compound  method  remark  mean coordination of the cations
glassy ZnO-La2O3-P2O5 (molar ratio 68.4:23.7:7.9)  ML-r2SCAN+rVV10  a learned potential made the glass  5.1
amorphous In46Ge38Bi16 oxide  ML-r2SCAN+rVV10  a learned potential made the glass  5.2
glassy SnO2-ZnO-Al2O3-MgO (molar ratio 44.7:25.7:11.7:17.9)  ML-r2SCAN+rVV10  a learned potential made the glass  5.1
amorphous Ti59Hf41 oxynitride with 51% N  ML-r2SCAN+rVV10  a learned potential made the glass  5.5
glassy Al2O3-TiO2-ZrO2 (molar ratio 46:35:19)  ML-r2SCAN+rVV10  a learned potential made the glass  5.1
amorphous Si39B35Na26 oxide  ML-r2SCAN+rVV10  a learned potential made the glass  4.0
glassy HfO2-Y2O3 (molar ratio 88.9:11.1)  ML-r2SCAN+rVV10  a learned potential made the glass  6.5
amorphous Zr47Al43Ni10 oxide  ML-r2SCAN+rVV10  a learned potential made the glass  5.5
glassy Zr0.58Si0.34B0.08O1.6N0.24  ML-r2SCAN+rVV10  a learned potential made the glass  5.2
amorphous Ga51Sn49 oxide  ML-r2SCAN+rVV10  a learned potential made the glass  5.3
amorphous Ta80Ti17Co3 oxide  ML-r2SCAN+rVV10  a learned potential made the glass  5.6
glassy SiO2-ZrO2-Al2O3-TiO2 (molar ratio 46.5:34.6:8.1:10.8)  ML-r2SCAN+rVV10  a learned potential made the glass  4.8
amorphous Sr51Al23Mo17Nb9 oxide  ML-r2SCAN+rVV10  a learned potential made the glass  5.7
amorphous Si51Ti49 oxynitride with 6% N  ML-r2SCAN+rVV10  a learned potential made the glass  4.5
glassy HfO2-SiO2-Sc2O3 (molar ratio 57.9:32.8:9.3)  ML-r2SCAN+rVV10  a learned potential made the glass  5.5
glassy Hf0.39Zr0.31La0.3O0.87N0.65  ML-r2SCAN+rVV10  a learned potential made the glass  5.9
amorphous Si70Ca15Ti8Al7 oxide  ML-r2SCAN+rVV10  a learned potential made the glass  4.4
amorphous Si53Zr23Ca18Y6 oxynitride with 56% N  ML-r2SCAN+rVV10  a learned potential made the glass  4.9
amorphous N72Mg28 oxide  ML-r2SCAN+rVV10  a learned potential made the glass  4.3
glassy ZrO2-GeO2 (molar ratio 66:34)  ML-r2SCAN+rVV10  a learned potential made the glass  5.8
glassy La2O3-Al2O3-HfO2 (molar ratio 64.8:25.7:9.5)  ML-r2SCAN+rVV10  a learned potential made the glass  6.0
glassy ZnO-GeO2-Ga2O3 (molar ratio 59.6:28.1:12.4)  ML-r2SCAN+rVV10  a learned potential made the glass  4.3
glassy Al0.55Si0.45O1.6N0.08  ML-r2SCAN+rVV10  a learned potential made the glass  4.2
amorphous Ge60Hf26Si14 oxide  ML-r2SCAN+rVV10  a learned potential made the glass  4.6
glassy SnO2-Ga2O3 (molar ratio 84.4:15.6)  ML-r2SCAN+rVV10  a learned potential made the glass  5.6
amorphous La48Ag21B17Ba14 oxide  ML-r2SCAN+rVV10  a learned potential made the glass  5.7
glassy Si0.91Ga0.09O1.76N0.13  ML-r2SCAN+rVV10  a learned potential made the glass  4.0
amorphous Al76Zr13Si11 oxide  ML-r2SCAN+rVV10  a learned potential made the glass  4.8
glassy MgO-Y2O3-SiO2 (molar ratio 61.3:15.6:23.1)  ML-r2SCAN+rVV10  a learned potential made the glass  5.1
glassy SiO2-MgO-TeO2-SnO2 (molar ratio 44:25:25:6)  ML-r2SCAN+rVV10  a learned potential made the glass  4.3
glassy Na2O-SiO2 (molar ratio 42.9:57.1)  ML-r2SCAN+rVV10  a learned potential made the glass  4.6
glassy Zr0.53La0.47O0.61N0.77  ML-r2SCAN+rVV10  a learned potential made the glass  5.7